Surrogate-model predictions (not calculations).

BaNa16Mg3Bi8 (Pnma, #62), point defect V_{Bi}, in the growth environment that most promotes this defect
functional: ML-r²SCAN+rVV10 with HSE06 band edges
remark: further charges may be stable
energy of defect formation with the Fermi level at the gap centre: 1.04 eV

Mg2SiO4 (Pnma), P on O's site
functional: an ML model of the study of a defect (r²SCAN, against HSE06's band edges)
remark: further charges may be stable
E_form (mid-gap Fermi level, growth conditions favoring the defect): 4.11 eV

LiInSeS (P3m1, #156), point defect V_{Se}, in the growth environment that most promotes this defect
functional: ML-r²SCAN with HSE06 band edges
remark: further charges may be stable
energy of defect formation with the Fermi level at the gap centre: 1.03 eV

SrSiO3 (Pm-3m), La on Sr's site, in the growth that favours it most
functional: ML-r²SCAN with HSE06 band edges
remark: further charges may be stable
energy of defect formation with the Fermi level at the gap centre: -1.17 eV

Mg2GaSbN4 (Pmn21, #31), point defect Fe_{Ga}
functional: an ML model of the study of a defect (r²SCAN, against HSE06's band edges)
remark: further charges may be stable
E_form (mid-gap Fermi level, growth conditions favoring the defect): 0.69 eV

BaGa2As2 (P21/c, #14), point defect Si_{As}, in the growth environment that most promotes this defect
functional: ML-r²SCAN+rVV10 with HSE06 band edges
remark: further charges may be stable
energy of defect formation with the Fermi level at the gap centre: 0.69 eV

Zn4TeS3 (Pmn21), Te vacancy, in the growth that favours it most
functional: ML-r²SCAN+rVV10 with HSE06 band edges
remark: further charges may be stable
energy of defect formation with the Fermi level at the gap centre: 2.21 eV

LaCuOS (P4/nmm, #129), point defect Zr_{La}, in the growth environment that most promotes this defect
functional: ML-r²SCAN with HSE06 band edges
remark: further charges may be stable
energy of defect formation with the Fermi level at the gap centre: 1.39 eV

CsZn3I7 (P3m1, #156), point defect Te_{I}
functional: an ML model of the study of a defect (r²SCAN+rVV10, against HSE06's band edges, with one trapped carrier's self-interaction removed)
remark: further charges may be stable
E_form (mid-gap Fermi level, growth conditions favoring the defect): 0.57 eV

Ge2As2Se5 (P-3m1, #164), point defect S_{i}
functional: an ML model of the study of a defect (r²SCAN+rVV10, against HSE06's band edges)
remark: further charges may be stable
E_form (mid-gap Fermi level, growth conditions favoring the defect): 1.10 eV

AgP15 (P-1, #2), point defect N_{P}
functional: an ML model of the study of a defect (r²SCAN+rVV10, against HSE06's band edges)
remark: further charges may be stable
E_form (mid-gap Fermi level, growth conditions favoring the defect): 1.21 eV

NaCuTiS3 (Pnma, #62), point defect N_{S}, in the growth environment that most promotes this defect
functional: ML-r²SCAN with HSE06 band edges
remark: further charges may be stable
energy of defect formation with the Fermi level at the gap centre: 1.35 eV